Estimated by a model fitted to DFT

1. theta-Al$_2$O$_3$ (space group C2/m, #12), fluorine–silver defect pair (F$_\text{O}$–Ag$_\text{Al}$): ML-predicted HSE06 hybrid DFT E$_b$ for Ag$_\text{Al}^{2-}$ + F$_\text{O}^{1+}$ → (Ag$_\text{Al}$–F$_\text{O}$)$^{1-}$ (energy cost of separating the pair) 1.95 eV
2. monoclinic HfO$_2$, potassium–potassium defect pair (K$_\text{i}$–K$_\text{Hf}$): surrogate HSE06 hybrid DFT E$_b$ for Fermi level at the host's own trapped hole's level (energy cost of separating the pair) 0.23 eV
3. bixbyite In2O3 (space group Ia-3), K on In's site next to P on In's site: ML-predicted HSE06 hybrid DFT (remark: shallow levels aren't counted) charge-state transition level (2+/1+) referenced to the VBM 0.51 eV
4. baddeleyite (O$_2$Zr), iron–barium defect pair (Fe$_\text{i}$–Ba$_\text{Zr}$): estimated HSE06 hybrid DFT (remark: shallow levels aren't counted) charge-state transition level (1-/2-) referenced to the VBM 4.13 eV
5. 4H-CSi (space group P6$_3$mc, #186), hydrogen–gallium defect pair (H$_\text{i}$–Ga$_\text{C}$): estimated HSE06 hybrid DFT (remark: shallow levels aren't counted) charge-state transition level (0/2-) under the CBM 0.42 eV
6. Si, Vac$_\text{Si}$-mediated Fe$_\text{Si}$ diffusion, +1 charge state: surrogate r2SCAN meta-GGA migration barrier 1.24 eV
7. C (space group Fd$\bar{3}$m, #227), manganese–platinum defect pair (Mn$_\text{i}$–Pt$_\text{C}$): surrogate HSE06 hybrid DFT (remark: shallow levels aren't counted) charge-state transition level (2+/1+) referenced to the VBM 0.76 eV
8. h-BN (space group P63/mmc), Ga on B's site next to a vacancy of B: estimated HSE06 hybrid DFT E$_b$ for Ga$_\text{B}^{0}$ + Vac$_\text{B}^{0}$ → (Ga$_\text{B}$–Vac$_\text{B}$)$^{0}$ (energy cost of separating the pair) 2.2 eV
9. GaN, iron–tantalum defect pair (Fe$_\text{i}$–Ta$_\text{Ga}$): ML-estimated HSE06 hybrid DFT E$_b$ for n-type limit, E$_F$ = E$_c$ (energy cost of separating the pair) 0.65 eV
10. HfZrO4 (space group Pc), vacancy of Hf next to interstitial F, an ordered alloy: ML-HSE06 hybrid DFT E$_b$ for Vac$_\text{Hf}^{2-}$ + F$_\text{i}^{1-}$ → (Vac$_\text{Hf}$–F$_\text{i}$)$^{3-}$ (energy cost of separating the pair) 1.53 eV
11. beta-Ga$_2$O$_3$ (space group C2/m, #12), potassium–titanium defect pair (K$_\text{i}$–Ti$_\text{Ga}$): ML-HSE06 hybrid DFT E$_b$ for Ti$_\text{Ga}^{1+}$ + K$_\text{i}^{1+}$ → (Ti$_\text{Ga}$–K$_\text{i}$)$^{2+}$ (energy cost of separating the pair) -0.32 eV
12. AsGa, tin–germanium defect pair (Sn$_\text{Ga}$–Ge$_\text{Ga}$): ML-predicted HSE06 hybrid DFT E$_b$ for Ge$_\text{Ga}^{1+}$ + Sn$_\text{Ga}^{1+}$ → (Ge$_\text{Ga}$–Sn$_\text{Ga}$)$^{2+}$ (energy cost of separating the pair) -0.28 eV
13. InGaZnO4 (space group P2/m), Li on Zn's site next to Si on In's site, an ordered alloy: ML-HSE06 hybrid DFT E$_b$ for Li$_\text{Zn}^{1-}$ + Si$_\text{In}^{1+}$ → (Li$_\text{Zn}$–Si$_\text{In}$)$^{0}$ (energy cost of separating the pair) 0.46 eV